C9H15NO4 [P-1] | ML-r²SCANh | electronic dielectric constant: 2.4